{"formula": "In2Ag3ZnSn4", "sg": "P-1", "xc": "ML-r2SCAN", "lowest plasma frequency [eV]": 4.8}
{"formula": "orthorhombic V₆Ga₂Cu₉Pd₉", "sg": "No. 25", "xc": "ML-r2SCAN", "lowest plasma frequency [eV]": 1.5}
{"formula": "Sr3Al2Si4", "sg": "C2/m", "xc": "ML-r2SCAN", "lowest plasma frequency [eV]": 1.1}
{"formula": "monoclinic Pd₂Pt₂Au₃", "sg": "No. 12", "xc": "ML-r2SCAN", "lowest plasma frequency [eV]": 4.2}
{"formula": "hexagonal ZrSc₄Mn₁₂Ni₄Au₂", "sg": "No. 187", "xc": "ML-r2SCAN", "lowest plasma frequency [eV]": 1.2}
{"formula": "tetragonal Y₄ZrIr₅", "sg": "No. 123", "xc": "ML-r2SCAN", "lowest plasma frequency [eV]": 3.3}
{"formula": "orthorhombic LaAg₅Sn₇", "sg": "No. 44", "xc": "ML-r2SCAN", "lowest plasma frequency [eV]": 3.5}
{"formula": "monoclinic Zn₈In₂Pd", "sg": "No. 12", "xc": "ML-r2SCAN", "lowest plasma frequency [eV]": 6.3}
{"formula": "Zr7Ru2Rh2", "sg": "Imm2", "xc": "ML-r2SCAN", "lowest plasma frequency [eV]": 1.8}
{"formula": "hexagonal HfTiSbSi", "sg": "No. 186", "xc": "ML-r2SCAN", "lowest plasma frequency [eV]": 2.8}
{"formula": "tetragonal SeAu₃Zn₂", "sg": "No. 123", "xc": "ML-r2SCAN", "lowest plasma frequency [eV]": 4.9}
{"formula": "orthorhombic Y₄PdSe₃", "sg": "No. 65", "xc": "ML-r2SCAN", "lowest plasma frequency [eV]": 2.5}
{"formula": "hexagonal Y₃PdPt₂In₃", "sg": "No. 189", "xc": "ML-r2SCAN", "lowest plasma frequency [eV]": 3.2}
{"formula": "orthorhombic Sr₄MnSn₉Pt₂Au₆", "sg": "No. 25", "xc": "ML-r2SCAN", "lowest plasma frequency [eV]": 2.2}
{"formula": "monoclinic Ba₂Ni₂Al", "sg": "No. 12", "xc": "ML-r2SCAN", "lowest plasma frequency [eV]": 1.6}
{"formula": "Bi4S3", "sg": "R-3m", "xc": "ML-r²SCAN+rVV10", "lowest plasma frequency [eV]": 0.8}